Estimates from a network trained on simulations:

Formula & Space group & Method & Interband part of Im ε(ω) at a photon energy of 0.5 eV \\
\hline
Nb4IrPt7Rh8W & P63mc & ML-r2SCAN & 87 \\
Ba3ScHf2As6 & C2/m, no. 12 & ML-r2SCAN+rVV10 & 9.3 \\
Zr5CZn3 & P63/mcm, no. 193 & ML-r2SCAN & 59 \\
BaLaRh2Se5 & P4/mmm, no. 123 & ML-r2SCAN+rVV10 & 5.9 \\
Pt9Sn2Ga & Cmm2, no. 35 & ML-r2SCAN & 26.5 \\
Zn8GaSiIr3Pd3 & Pmm2, no. 25 & ML-r2SCAN & 60 \\
Zr5Al3N8 & R-3m, no. 166 & ML-r2SCAN & 23.9 \\
Sc2FeB6 & Pbam, no. 55 & ML-r2SCAN & 26.0 \\
Ca2Pd3AgSi4 & P-4m2, no. 115 & ML-r2SCAN & 70 \\
Gd4Pd2Se7O & P3m1, no. 156 & ML-r2SCAN & 10.5 \\
InGa2Sn2Pd & F-43m, no. 216 & ML-r2SCAN+rVV10 & 80 \\
Y2Ni5InB2 & P4/mbm, no. 127 & ML-r2SCAN & 69 \\
Y5Ga5Ni4Ir2 & I4/mcm, no. 140 & ML-r2SCAN & 75 \\
Ta2VRh & Ama2, no. 40 & ML-r2SCAN & 89 \\
Pt3Cu4 & R-3m, no. 166 & ML-r2SCAN & 70 \\
Y5SnSb4 & I4/m, no. 87 & ML-r2SCAN+rVV10 & 22.3 \\
MnAuCo2 & P4/mmm, no. 123 & ML-r2SCAN & 39.9 \\
La8Sc2PdPt & P21/m, no. 11 & ML-r2SCAN & 86 \\
Ce2PaO6 & Immm, no. 71 & ML-r2SCAN & 1.27 \\
BaZrSc5Zn7Sn3 & R3m, no. 160 & ML-r2SCAN & 40.0 \\
LaYAgAl & F-43m, no. 216 & ML-r2SCAN & 50 \\
BaO2Sn2 & I4/mmm & ML-r2SCAN & 4.8 \\
Mn4ZnGaC2 & P-6m2 & ML-r2SCAN & 43.2 \\
Pd4B3 & C2/m, no. 12 & ML-r2SCAN & 44.7 \\